# Surrogate-model predictions for known or invented materials (not simulated directly)

Mg13Cd2Ca3Ni3O21 in #8 by ML-r²SCAN+U -> maximum local magnetic moment 1.68 μ_B
MnGa9Cu3Ru4 in C2/m by ML-DFT-r2SCAN -> maximum local magnetic moment 3.42 μ_B
NbVNi3O8 in Cmcm by ML-r²SCAN+U -> maximum local magnetic moment 1.68 μ_B
FePdSb2Ni2 in P21 by ML-DFT-r2SCAN -> maximum local magnetic moment 2.89 μ_B
BeMoO4 in Pnma by ML-r²SCAN+U -> maximum local magnetic moment 0.72 μ_B
CuRh2S4 in #12 by ML-DFT-r2SCAN -> maximum local magnetic moment 0.288 μ_B
filled skutterudite SrRu4Sb12 by ML-DFT-r2SCAN -> maximum local magnetic moment 0.173 μ_B
TiGa3Co3Ni3O13 in P21/c by ML-r²SCAN+U -> maximum local magnetic moment 2.46 μ_B